Approximate values from a learned model for possibly hypothetical materials.

We ran ML-r2SCAN meta-GGA on Sr5La5Y3Th3Ge12 (space group P21/m) and found that its compression modulus is 55 GPa.
We ran ML-r2SCAN meta-GGA on Ag7Al21Ca3Ga23Rh7 (space group P3m1, no. 156) and found that its compression modulus is 100 GPa.
When Au3Ge4K3Ni (space group Pbam, no. 55) is calculated with ML-r2SCAN meta-GGA, the compression modulus is 44.6 GPa.
We ran ML-r2SCAN meta-GGA on Y2RuGa4Ge2 (space group I4/mmm) and found that its compression modulus is 91 GPa.